{"formula": "CaMnGe(112) surface", "sg": "P4/nmm", "case": "from the bulk band edges", "xc": "ML-r²SCAN", "ionization potential [eV]": 3.5}
{"formula": "Cu2ZnGeSe4", "sg": "I-42m", "case": "In on Ge's site, in the growth that favours it most", "xc": "ML-r2SCAN with HSE06 band edges", "remark": "further charges may be stable", "ΔHf (EF = E_VBM + Eg/2) [eV]": 0.5}
{"formula": "Si(111) with a HfGe₂ overlayer, with interfacial Se", "xc": "ML-r2SCAN with HSE06 band edges", "remark": "this method failed a lab check", "n-SBH [eV]": 0.4}
{"formula": "BaVSbO₆(112̄2) surface", "sg": "P3̄1c", "xc": "ML-r²SCAN", "surface energy [J/m2]": 0.6}
{"formula": "Na3Ag3ZnF8", "sg": "R-3m", "xc": "ML-r²SCAN", "hole effective mass mh* [mₑ]": 10}
{"formula": "Ti2In3Nb", "sg": "P63/mmc", "case": "(0001) surface", "xc": "an ML model of the study of adsorption in HSE06 (starting from r2SCAN's structures)", "Ead of Cl using HSE06 [eV]": -2.0}
{"formula": "SrCaPdGe₂", "sg": "I4̄m2", "xc": "ML-r²SCAN", "plasma energy [eV]": 3.7}
{"formula": "Ni9GaB8", "sg": "Cmcm", "xc": "ML-r²SCAN", "G [GPa]": 102}
{"formula": "a-Zr₆₅C₄N₁₄H₁₇ (at.%, 1.993 g/cc)", "xc": "ML-r2SCAN+rVV10", "remark": "a learned potential made the glass", "formation energy [eV atom⁻¹]": -0.6}
{"formula": "film of Ag(001) on rutile-type GeO₂(100)", "xc": "ML-r2SCAN+rVV10 with HSE06 band edges", "n-SBH [eV]": -0.3}
{"formula": "amorphous B61Al30Zr9 oxide", "xc": "ML-r2SCAN+rVV10", "remark": "a learned potential made the glass", "density [g/cm3]": 2.6}
{"formula": "NiPdPt2O6", "sg": "Cmmm", "xc": "ML-r2SCAN+U and HSE06", "εs": 11}
{"formula": "SmFeN₂", "sg": "Cc", "case": "neutral nitrogen monovacancy, at the N-rich extreme", "xc": "ML-r²SCAN", "energy of formation [eV]": 1.8}
{"formula": "RbBeYTe3", "sg": "Cmcm", "xc": "ML-r2SCAN+rVV10", "hole effective mass mh* [mₑ]": 0.4}
{"formula": "La2YMgBe2Ge3N9", "sg": "P-1", "xc": "ML-HSE", "predicted Eg [eV]": 3.6}
{"formula": "amorphous Mg42Al39Ti12As7 oxide", "xc": "an ML model of a learned potential", "density [g/cm3]": 3.2}
{"formula": "RbBeP", "sg": "Pnma", "case": "temperature: 300", "xc": "ML-r2SCAN+rVV10", "isotopically pure average lattice thermal conductivity at 300 K (r2SCAN, BTE) [W/m·K]": 3}
{"formula": "Ag₂InGaO₄(011) surface", "sg": "P2/m", "xc": "ML-r²SCAN", "surface energy [J/m2]": 0.8}
{"formula": "Y₃Bi₅O₈I₈", "sg": "Cmm2", "xc": "ML-r2SCAN+rVV10", "hole effective mass mh* [mₑ]": 1.1}
{"formula": "Fm-3m CoSi2(110) on P3121 BaZnO2(10-10)", "xc": "ML-r2SCAN+rVV10 with HSE06 band edges", "remark": "this method failed a lab check", "n-SBH [eV]": 1.5}
{"formula": "Hg₄Ge₂₃", "sg": "Pm3̄n", "case": "temperature: 300", "xc": "ML-r²SCAN", "isotopically pure average lattice thermal conductivity at 300 K (r2SCAN, BTE) [W/m·K]": 2.0}
{"formula": "hexagonal Zr₃Al₃C₅(0001)/4H SiC(101̄0) junction", "xc": "ML-r2SCAN+rVV10", "remark": "this method failed a lab check", "work of separation [J/m2]": 3.1}
{"formula": "Ta2Ti7MnZn9O29", "sg": "C2/c", "xc": "ML-r²SCAN", "average linear thermal expansivity at T = 300 K [10⁻⁶/K]": 7}
{"formula": "Co₂Ge", "sg": "P4/nmm", "xc": "ML-r²SCAN", "formation enthalpy [eV atom⁻¹]": 0.0}